ML-DFT (r2SCAN) predicts that IGTO glass (Ga:Sn:In = 63:24:13) (remark: a learned potential made the glass) has an ε(0) of 13.
ML-DFT (r2SCAN) gives amorphous Ge37Te41Se22 (remark: a learned potential made the glass) an ε(0) of 20.
ML-DFT (r2SCAN) predicts that amorphous Al64Mg14Se12Si10 oxide (remark: a learned potential made the glass) has an ε(0) of 8.
ML-DFT (r2SCAN) gives Ge25.2W2.9Nb2.3Bi1.9O67.7 glass (remark: a learned potential made the glass) an ε(0) of 7.1.
ML-DFT (r2SCAN) gives In33.7Mg7.9O58.4 glass (remark: a learned potential made the glass) an ε(0) of 15.
ML-DFT (r2SCAN) gives Si20.9Ti10.1B2.7O66.2 glass (remark: a learned potential made the glass) an ε(0) of 6.2.
ML-DFT (r2SCAN) gives Hf16.2Al8.1Zr7.4La3.5O64.7 glass (remark: a learned potential made the glass) an ε(0) of 19.
ML-DFT (r2SCAN) gives amorphous Sn51Zn21La19Y9 oxide (remark: a learned potential made the glass) an ε(0) of 17.
ML-DFT (r2SCAN) gives gallium-selenium-sulfur glass (32 at.% Ga, 35 at.% Se and 33 at.% S) (remark: a learned potential made the glass) an ε(0) of 10.
ML-DFT (r2SCAN) gives Sn21.1In12.7Mg2.5O63.7 glass (remark: a learned potential made the glass) an ε(0) of 15.
ML-DFT (r2SCAN) gives Si21.9Hf9.8Al2O66.3 glass (remark: a learned potential made the glass) an ε(0) of 6.5.
ML-DFT (r2SCAN) predicts that amorphous Fe63Ge20Y17 oxide (remark: a learned potential made the glass) has an ε(0) of 14.